Neural-network predictions for real and hypothetical materials (not calculations).

Formula & Space group & Case & Theory & Heat of solution from its element [eV] \\
\hline
cubic W & Pm3̄n & single manganese impurity atom & ML-r2SCAN & 0.48 \\
cubic Cr & Im3̄m & single rhodium impurity atom & ML-r2SCAN & 0.19 \\
hexagonal Sc & P6/mmm & single copper impurity atom & ML-r2SCAN & 0.14 \\
hexagonal Ti & P6₃/mmc & single iron impurity atom & ML-r2SCAN & 0.63 \\
Hf & P6/mmm & dilute S solute & ML-r2SCAN & -0.55 \\
hexagonal Zr & P6₃/mmc & single manganese impurity atom & ML-r2SCAN & 0.36 \\
cubic Pt & I4̄3m & single iridium impurity atom & ML-r2SCAN & 0.09 \\